Estimated by a model fitted to DFT

With estimated HSE06, we obtain for antisite O on the Hf sublattice next to an O-site vacancy in baddeleyite-type HfO₂ a binding energy (positive if they attract) (O_Hf(0) + v_O(+2) → O_Hf–v_O(+2)) of 1.26 eV.
With surrogate HSE06, we obtain for a B-for-Si substitution next to interstitial Cl in 4H-SiC a binding energy (positive if they attract) (Fermi level at the conduction band's bottom) of 0.38 eV.
With ML-estimated HSE06, we obtain for a Sc-for-Ga substitution next to interstitial Cu in GaN a binding energy (positive if they attract) (Sc_Ga(0) + Cu_i(+2) → Sc_Ga–Cu_i(+2)) of 0.28 eV.
Calculations on a Fe-for-Ge substitution next to a Zn-for-Ge substitution in zinc-blende SiGe (long-range-ordered alloy) with ML-estimated HSE06 (remark: shallow levels aren't counted) yield a transition level above valence band (0/-1) of 0.1 eV.
Calculations on a B-for-Al substitution next to a Na-for-Al substitution in AlN with surrogate HSE06 (remark: shallow levels aren't counted) yield a transition level above valence band (+2/+1) of 0.13 eV.
With ML-HSE06, we obtain for a W-for-Zr substitution next to interstitial F in monoclinic ZrO₂ (space group P2₁/c) a binding energy (positive if they attract) (W_Zr(+1) + F_i(-1) → W_Zr–F_i(0)) of 0.4 eV.
With ML-estimated r2SCAN, we obtain for interstitial Sn (Snᵢ) diffusion in θ-Al₂O₃ (space group C2/m) (q=+2) a migration barrier of 1.23 eV.
With estimated HSE06, we obtain for interstitial C next to interstitial Cu in Si (remark: shallow levels aren't counted) a transition level above valence band (0/-1) of 0.8 eV.
Calculations on a Cl-for-N substitution next to a N interstitial in h-BN with ML-estimated HSE06 (remark: shallow levels aren't counted) yield a transition level below conduction band (0/-1) of 1.8 eV.
With ML-predicted HSE06, we obtain for interstitial Zn (Znᵢ) diffusion in diamond-cubic C (space group Fd3̄m) (q=+2) a migration barrier of 1.38 eV.
With estimated HSE06, we obtain for a B-for-Si substitution next to a C-for-Si substitution in β-Si₃N₄ a binding energy (positive if they attract) (Fermi level at mid-gap) of 0.07 eV.
With surrogate HSE06, we obtain for a N-for-O substitution next to a Sr-for-Ga substitution in monoclinic Ga₂O₃ a binding energy (positive if they attract) (N_O(+2) + Sr_Ga(0) → N_O–Sr_Ga(+2)) of 1.63 eV.